Surrogate-model predictions for materials that may not exist (not calculations).

With ML-r2SCAN, we obtain for hexagonal Ca4Ge5 (space group P6_3/mmc, hexagonal) an absorption of a small sphere in water (400 to 700 nm) of 11.0 μm²/μm³.

Calculations on orthorhombic Cu3VSe2Te2 (space group Cmm2, orthorhombic) with ML-r2SCAN yield a vibrational free energy (298 K) of -29 meV/atom.